Q: What does ML-r2SCAN give for the neutral C vacancy in orthorhombic MnCoC (Pnma) (under carbon-rich conditions)?
A: The energy of formation is 0.34 eV.

Task: estimate the ML-r2SCAN result for the neutral Ni vacancy in tetragonal Fe₅Ni₄ (I4/mmm) (under nickel-rich conditions).
Answer: energy of formation 1.75 eV

Task: estimate the ML-r2SCAN result for the neutral C vacancy in triclinic C₁₁H₁₂N₄O₃S (P1̄) (under carbon-rich conditions).
Answer: energy of formation 0.24 eV

Q: What does ML-r2SCAN give for the neutral C vacancy in cubic CCr₂O₄ (Fd3̄m) (under carbon-rich conditions)?
A: The energy of formation is 1.36 eV.

Task: estimate the ML-r2SCAN result for the neutral Co vacancy in cubic MgTiCo₄ (F4̄3m) (under cobalt-rich conditions).
Answer: energy of formation 1.41 eV

Task: estimate the ML-r2SCAN result for a neutral La vacancy in La2Ag2Al (Fdd2) (La-rich).
Answer: energy of formation 2.24 eV

Q: What does ML-r2SCAN give for the neutral Ce vacancy in hexagonal Ce₃BeCrS₇ (P6₃) (under cerium-rich conditions)?
A: The energy of formation is 5.99 eV.

Task: estimate the ML-r2SCAN result for the neutral P vacancy in cubic Y₄P₃F₃ (I2₁3) (under phosphorus-rich conditions).
Answer: energy of formation 3.16 eV

Task: estimate the ML-PBEsol result for a neutral Nb vacancy in NbPdGe (Pnma) (Nb-rich).
Answer: energy of formation 1.59 eV

Q: What does ML-r²SCAN+U give for a neutral La vacancy in La4Cu3WO12 (P21/c) (La-rich)?
A: The energy of formation is 11.62 eV.

Task: estimate the ML-r²SCAN+rVV10 result for the neutral Al vacancy in trigonal Al₄GeTe₇ (P3̄m1) (under aluminum-rich conditions).
Answer: energy of formation 1.74 eV

Q: What does ML-r2SCAN give for a neutral Ba vacancy in BaAl4O7 (Pnma) (Ba-rich)?
A: The energy of formation is 11.29 eV.

Q: What does ML-r²SCAN+rVV10 give for the neutral Se vacancy in rhombohedral Ag₄Sn₂Se₅ (R3̄m) (under selenium-rich conditions)?
A: The energy of formation is 0.88 eV.

Q: What does ML-r2SCAN give for a neutral In vacancy in Sc5Zn4In (P4/mmm) (In-rich)?
A: The energy of formation is 2.03 eV.

Q: What does ML-r2SCAN give for a neutral Be vacancy in Hg3BeTe4 (I-42m) (Be-rich)?
A: The energy of formation is 1.69 eV.

Task: estimate the ML-r2SCAN result for the neutral N vacancy in orthorhombic TaAlN₂ (Pmmn) (under nitrogen-rich conditions).
Answer: energy of formation 3.86 eV

Q: What does ML-r2SCAN give for the neutral Mg vacancy in rhombohedral ScMg₁₂B₆ (R3̄m) (under magnesium-rich conditions)?
A: The energy of formation is 0.71 eV.

Task: estimate the ML-r2SCAN result for the neutral Se vacancy in monoclinic Sc₅GeSe₅ (C2/m) (under selenium-rich conditions).
Answer: energy of formation 4.32 eV

Task: estimate the ML-r2SCAN result for the neutral Nd vacancy in tetragonal Nd₂AlReGe₂ (I4₁md) (under neodymium-rich conditions).
Answer: energy of formation 4.00 eV

Q: What does ML-r2SCAN give for the neutral Ti vacancy in trigonal Ti₃Tl₂B₄ (P3̄m1) (under titanium-rich conditions)?
A: The energy of formation is 3.98 eV.

Q: What does ML-r2SCAN give for the neutral Ag vacancy in tetragonal AgAlSe₂ (I4̄2d) (under silver-rich conditions)?
A: The energy of formation is 0.86 eV.

Task: estimate the ML-r2SCAN result for the neutral Nb vacancy in tetragonal NbFeCo₂ (P4/mmm) (under niobium-rich conditions).
Answer: energy of formation 2.66 eV

Task: estimate the ML-HSE06 result for a neutral O vacancy in Li3PoBi6SbO16 (Amm2) (O-rich).
Answer: energy of formation 0.83 eV

Task: estimate the ML-PBEsol result for a neutral S vacancy in Ba2Al8S3N2 (P21/m) (S-rich).
Answer: energy of formation 3.74 eV